Estimates, from a fitted model

# ML-estimated CTE [ppm/K]; ML-estimated thermal conductivity κ [W/(m K)]; ML-estimated formation energy [eV/atom]
Bi3NbSr3O10, 12, 0.82, -2.33
Hf2Al2O7, 7.1, 3.41, -3.65
Cs3AgMo2O8, 26, 0.80, -1.96
Zr2KBO6, 5.2, 3.29, -3.27
Hf3Ru4Ge4, 9, 8.3, -0.72
LaCr0.8Mg0.2O3, 9, 3.41, -3.22
Rh0.62Bi0.38, 12, 8.4, -0.15
Sr2Si2NiO7, 10, 2.69, -3.01
GdDySeO6, 7.9, 3.26, -2.68
Zr0.9Y0.1O1.962, 9, 2.88, -3.79
B2Li, 14, 49.6, -0.23
Ag2CdO2, 13, 1.86, -0.62
Mg0.97Fe0.03O, 12, 20.5, -3.06
Sm0.9Ho0.1, 12, 6.6, -0.06
CoSr2Br6, 25, 0.90, -1.84
Sn0.9Cd0.1Te (Fm-3m), 20, 2.44, -0.29
W0.06Nb0.94, 7.3, 39.2, -0.02
Sr3Nb2P2Ru3O19, 9, 1.71, -2.47
Sn4Rh, 15, 16.7, -0.30
HgS0.95Te0.05 (P3221), 20, 0.60, -0.27
B0.16Sb1.84O3, 15, 1.45, -1.54
PdCo2O4, 8, 9.6, -1.15
Al1.977Co0.028Si0.995O2S3, 6.4, 4.27, -2.01
NiSn0.6Ge1.4 (Cmce), 15, 34.8, -0.23
CrNiVCu, 13, 21.4, -0.01
Si3Fe4TeCo3O12, 7.5, 2.68, -1.99
TaVSe5 (Pnma), 14, 1.43, -0.68
Pt2Mn2Hf3, 10, 4.75, -0.72
Ag2P2CuS7, 15, 0.56, -0.31
PrSeO, 13, 2.78, -2.76
Mo0.39V0.61 (Im-3m), 7.8, 61, -0.11
Na2F, 44, 62, -1.90